NiCoCrNbO6 (R3) was studied in ML-r²SCAN+rVV10 shifted to the HSE06 gap, where its birefringence in the long-wavelength limit equals 0.043.
Sr2SbTaN6 (P2_1/c) was studied in ML-r²SCAN+U shifted to the HSE06 gap, where its birefringence in the long-wavelength limit equals 0.100.
Within ML-r²SCAN+rVV10 shifted to the HSE06 gap, La2Te2S (Cmc2_1) is found to have a birefringence in the long-wavelength limit of 0.064.
C10H8N2O4S (P-1) was studied in ML-r²SCAN+rVV10 shifted to the HSE06 gap, where its birefringence in the long-wavelength limit equals 0.52.
Within ML-r²SCAN+U shifted to the HSE06 gap, Sr3MnZrO7 (I4mm) is found to have a birefringence in the long-wavelength limit of 0.045.
Within ML-r²SCAN+U shifted to the HSE06 gap, Sr3Al2CrO9 (P-3m1) is found to have a birefringence in the long-wavelength limit of 0.046.
Fr2RbKV2O7 (C2/m) was studied in ML-r²SCAN shifted to the HSE06 gap, where its birefringence in the long-wavelength limit equals 0.086.
Ba2MgIBr4F (C2/m) was studied in ML-r²SCAN+rVV10 shifted to the HSE06 gap, where its birefringence in the long-wavelength limit equals 0.044.